| Compound | Symmetry | Theory | ρλ product along the least favorable axis [×10⁻¹⁶ Ω m²] |
|---|---|---|---|
| Zr2UAu | P4/mmm | ML-DFT (r2SCAN) | 18.0 |
| Hf3CdCo4 | R-3m | ML-DFT (r2SCAN) | 24.7 |
| AgAu2Sn8 | C2/m | ML-DFT (r2SCAN) | 17.2 |
| Al2FeGa | P4/mmm | ML-DFT (r2SCAN) | 27.2 |
| ZrTa4Ti3Si12 | P2 | ML-DFT (r2SCAN) | 30.3 |
| Na9Ag3PtAu12 | R-3m | ML-DFT (r2SCAN) | 33.6 |
| Mg2CrRe8Mo | Pnma | ML-DFT (r2SCAN) | 41.9 |
| Zr2C2Al | Immm | ML-DFT (r2SCAN) | 28.3 |
| Zr3ZnCo2Cu4S | P-1 | ML-DFT (r2SCAN) | 35.3 |
| Nd4AlRu3 | Pmm2 | ML-DFT (r2SCAN) | 37.3 |
| Ca3Lu3Ge3N14 | P321 | ML-DFT (r2SCAN) | 139 |
| SmTc2B2 | Fddd | ML-DFT (r2SCAN) | 31.4 |
| Ti5Cu6Au | Immm | ML-DFT (r2SCAN) | 29.5 |
| HfGe2Al | P4/mmm | ML-DFT (r2SCAN) | 10.4 |
| Ca2InSi | Amm2 | ML-DFT (r2SCAN) | 178 |
| Hf3Pt5 | P4/mmm | ML-DFT (r2SCAN) | 23.8 |